Formula & Symmetry & Method & Magnetization M [μB per atom] \\
\hline
Ba$_{2}$CuI$_{3}$ & P2$_{1}$/m & ML-r2SCAN+rVV10 & 0.00 \\